Estimated by a model fitted to DFT

| compound | space group | case | method | remark | result |
|---|---|---|---|---|---|
| tetragonal SrTiO3 | - | Ga_O-Sb_Sr complex | estimated HSE06 | - | complex binding energy for total charge +1 1.05 eV |
| polar orthorhombic HfO2 | Pca21 | substitutional Na on the Hf site with the Sn_Hf substitutional defect as its nearest neighbour | ML-predicted HSE06 | - | binding energy (positive if they attract) (Na_Hf(0) + Sn_Hf(0) → Na_Hf–Sn_Hf(0)) 0.37 eV |
| crystalline InGaZnO4, with Ga and Zn ordered in rows | - | first-neighbour pair formed by one Fe atom in place of a host Ga atom and an empty In lattice site | surrogate HSE06 | - | binding energy when E_F lies at the valence band's top 0.32 eV |
| 4H-SiC | - | complex of O at an interstitial site and one Be atom in an interstitial position at nearest-neighbour separation | ML-predicted HSE06 | shallow levels aren't counted | E(0/-2) − E_VBM 3.11 eV |